Estimated by a model fitted to DFT

formula, theory, remark, work of separation W_sep [J/m^2]
ReO3(110) with a Rh(001) overlayer, ML-estimated r2SCAN+rVV10, "this method has passed no lab check, and failed one on pairs that react", 1.38
LiGa(111) deposited on AuSn4(001), ML-estimated r2SCAN+rVV10, -, 1.23
Cu2HgSiS4(010) deposited on monoclinic BiVO4(110), ML-estimated r2SCAN+rVV10, -, 0.4
V3Ge(111) deposited on NiSi2(111), ML-estimated r2SCAN+rVV10, -, 4.15
Mo(110) deposited on Nb2Se(100), ML-estimated r2SCAN+rVV10, -, 3.12
Pm-3m FeNi3(100) on R-3m B(10-11), ML-estimated r2SCAN+rVV10, this method failed a lab check: work of separation, 4.69
Cu2GeS3(010) deposited on MnS(100), ML-estimated r2SCAN+rVV10, -, 0.75
Im-3m Ta(100) on F-43m ScPtSb(100), ML-estimated r2SCAN+rVV10, this method failed a lab check: work of separation, 2.95